Machine-learning estimates, not calculations

* cubic gallium monophosphide, O-Cl pair (O(P)–Clᵢ): estimated HSE06 hybrid DFT complex binding energy (O(P)• + Clᵢ′ → (O(P)–Clᵢ)×, energy released on pairing) 1.91 eV
* hexagonal lanthanum sesquioxide (P3̄m1), C-C pair (C(O)–C(O)): ML-predicted HSE06 hybrid DFT complex binding energy (C(O)× + C(O)× → (C(O)–C(O))×, energy released on pairing) 3.75 eV
* beta-trisilicon tetranitride, Te-vacancy pair (Te(N)–Va(Si)): ML-HSE06 hybrid DFT complex binding energy (Te(N)• + Va(Si)′′ → (Te(N)–Va(Si))′, energy released on pairing) 5.44 eV
* monoclinic InGaZnO₄ (indium gallium zinc oxide) (P2/m), As-Ca pair (As(O)–Ca(Ga)), ordered alloy structure: ML-HSE06 hybrid DFT complex binding energy (As(O)•• + Ca(Ga)′ → (As(O)–Ca(Ga))•, energy released on pairing) 1.29 eV
* 2H-MoS2 (P63/mmc), As on S's site next to interstitial H: ML-predicted HSE06 hybrid DFT complex binding energy (neutral defects, energy released on pairing) 1.99 eV
* α-quartz silicon(IV) oxide (P3₂21), Zn-vacancy pair (Zn(Si)–Va(Si)): ML-estimated HSE06 hybrid DFT complex binding energy (Zn(Si)′′ + Va(Si)× → (Zn(Si)–Va(Si))′′, energy released on pairing) 1.55 eV
* β-gallium sesquioxide (C2/m), Hf-Mn pair (Hf(Ga)–Mn(Ga)): estimated HSE06 hybrid DFT complex binding energy (neutral defects, energy released on pairing) 1.97 eV
* h-boron nitride (P6₃/mmc), Mo-Ni pair (Mo(B)–Niᵢ): ML-predicted HSE06 hybrid DFT complex binding energy (Mo(B)•• + Niᵢ• → (Mo(B)–Niᵢ)•••, energy released on pairing) -0.5 eV
* wurtzite GaN (P63mc), K on Ga's site next to Mn on Ga's site: ML-HSE06 hybrid DFT complex binding energy (K(Ga)× + Mn(Ga)•• → (K(Ga)–Mn(Ga))••, energy released on pairing) 0.8 eV
* ceria (CeO2) (Fm-3m), vacancy of Ce next to a vacancy of O: ML-estimated HSE06 hybrid DFT complex binding energy (EF at midgap, energy released on pairing) 2.07 eV
* monoclinic HfZrO₄ (hafnium zirconate) (Pc), F-Ta pair (F(O)–Ta(Zr)), ordered alloy structure: ML-estimated HSE06 hybrid DFT complex binding energy (neutral defects, energy released on pairing) 0.34 eV
* wurtzite beryllium monoxide, F-I pair (F(O)–I(O)): ML-HSE06 hybrid DFT complex binding energy (F(O)′ + I(O)′ → (F(O)–I(O))′′, energy released on pairing) 2.05 eV
* bixbyite In2O3 (Ia-3), Sr on In's site next to Ti on In's site: ML-predicted HSE06 hybrid DFT complex binding energy (Fermi level at the host's own trapped hole's level, energy released on pairing) 0.17 eV
* wurtzite ZnO (P63mc), Ag on Zn's site next to Ti on Zn's site: estimated HSE06 hybrid DFT complex binding energy (neutral defects, energy released on pairing) 2.25 eV
* 3C-carborundum (F4̄3m), Au-Li pair (Au(Si)–Liᵢ): ML-estimated HSE06 hybrid DFT complex binding energy (Au(Si)′′ + Liᵢ• → (Au(Si)–Liᵢ)′, energy released on pairing) 1.68 eV
* rhombohedral perovskite lanthanum aluminium oxide, Hf-Zr pair (Hf(La)–Zr(La)): estimated HSE06 hybrid DFT complex binding energy (Hf(La)× + Zr(La)× + e⁻ → (Hf(La)–Zr(La))′, energy released on pairing) 0.27 eV